Surrogate-model predictions (not calculations)

VCe4N2Cl6F4 in Cc was studied in ML-r²SCAN+U (remark: without LO-TO splitting), where its highest phonon wavenumber at q = 0 (without LO–TO splitting) equals 744 cm^-1.
Cl substituting for O (Cl_O) in YBS3O12 in C2/c was studied in ML-r²SCAN with HSE06 band edges (remark: further charges may be stable), where its (+/0) thermodynamic transition level above the valence band edge equals 3.5 eV.